Estimated by a model fitted to DFT

{"formula": "α-Al2O3", "case": "nearest-neighbor pair of an O_i interstitial and a P atom occupying an O site", "xc": "ML-HSE06", "remark": "shallow levels aren't counted", "transition level above valence band (+3/+2) [eV]": 2.22}
{"formula": "monoclinic HfO2", "case": "In_Hf-O_i pair", "xc": "ML-HSE06", "energy released by the reaction In_Hf(-1) + O_i(+2) → In_Hf–O_i(+1) [eV]": 0.93}
{"formula": "4H-SiC", "sg": "P63mc", "case": "Sc_Si-O_i pair", "xc": "ML-estimated HSE06", "remark": "shallow levels aren't counted", "energy of the 0/-1 transition above the valence band top [eV]": 1.07}